# Machine-learning estimates (not calculations)

Formula	Space group	System	Theory	Remark	Result
LaAlO3	R-3c	La migration by the interstitial mechanism, charge: 3, path: the easiest	ML-r²SCAN on a learned potential's paths	-	migration barrier 0.83 eV
monolayer SnS2 on Co(0001)	-	-	ML-r²SCAN+rVV10 with HSE06 band edges	this method failed a lab check	n-SBH 0.40 eV
ordered Rb0.5Li0.5S (310)	Pnnm, #58	-	ML-r²SCAN+rVV10	-	specific surface energy 0.38 J/m2
Na3Ca2BiSe6 (001)	Fddd, #70	from the bulk band edges	ML-HSE06	-	IP 5.20 eV